Wherever a method is named below, the value is a machine-learned estimate of what it would give, not a calculation or measurement. Some random noise has been added.

When Y2Au on Si(001) with Ni at an interstitial site at the interface (remark: an idealized interface) is treated with ML-predicted r2SCAN, the solute segregation energy (energy with the dopant at its preferred interface site less that with it in the semiconductor) is -1.4 eV.
For a system consisting of SiGe containing an extra Al atom between lattice sites and the As-on-Ge substitution as nearest neighbours, the ML-predicted HSE06 association energy (energy released on pairing, with all species neutral) is 0.5 eV.
Based on ML-predicted HSE06, the pair binding energy (energy of the isolated neutral defects minus that of the neutral pair) for a defect pair in Si with an interstitial Cr atom next to an interstitial Cr atom is estimated at 0.6 eV.
This section concerns the Ge_Si substitutional defect at the buried interface of LaZn4-covered Si(001) (remark: an idealized interface), whose interfacial segregation energy in ML-predicted r2SCAN is about 0.05 eV.
Density functional theory with ML-predicted r2SCAN puts the interfacial work of separation for the Al(111)/Hf-ended aluminium diboride-type HfB2(0001) boundary decorated with 6.7 B atoms per square nanometre (remark: not checked against measurements) at 3.3 J/m2.
For reference, the ML-predicted HSE06 pair binding energy for Nb on a host lattice site as a nearest neighbour of one Zr atom in place of a host Si atom in Si (Fd-3m) (remark: all defects neutral) is 2.9 eV.
Question: For Au(111)/scheelite-type BaWO4(001) with 1.2e15 F atoms per square centimetre between film and substrate (remark: not checked against measurements), what is the interfacial work of separation (both surfaces relaxed, impurity retained by the one that binds it more strongly) in ML-predicted r2SCAN? Answer: 0.40 J/m2.
When the Ir(111)-on-M′-fergusonite-type YTaO4(010) interface carrying an amount of B equivalent to 2/3 ML (remark: not checked against measurements) is treated with ML-predicted r2SCAN, the relaxed adhesion energy (work per area to split the interface, minimized over which surface keeps the impurity) is about 1.24 J/m².
Applied to Al3Sc(111) deposited over Cl at 0.15 monolayer coverage on VSi-ended V3Si(001) (A15 structure) (remark: this method has passed no lab check, and failed one on pairs that react), ML-predicted r2SCAN+rVV10 gives the relaxed work of separation (impurity left on the energetically preferred surface) as about 1.5 J/m².
Note on an extra Sc atom between lattice sites where CoAl meets Si(001) (remark: an idealized interface): segregation energy (minimum dopant energy over interface sites minus its energy within the semiconductor) with ML-predicted r2SCAN is -2.4 eV.
